# Neural-network predictions for possibly hypothetical materials (not first-principles results)

Compound	Symmetry	System	Method	Remark	Result
W$_{2}$B(001) [I4/mcm] deposited on Ge(100) [Fd$\bar{3}$m]	-	-	ML-r2SCAN+rVV10	this method failed a lab check	work of separation 3.5 J/m^2
BaSrFe$_{5}$Sn$_{6}$Ir	Pmm2, #25	-	ML-r2SCAN meta-GGA	-	plasma energy ħω_p 2.4 eV
Cs2V4O9	I-42d	Cs migration by the vacancy mechanism, charge: 3, path: the easiest	ML-HSE06 on a learned potential's paths	-	activation barrier for hopping 0.8 eV
PbMg(SO4)(OH)2	P21/m	-	ML-r2SCAN+rVV10 and HSE06	-	electronic dielectric constant 3.0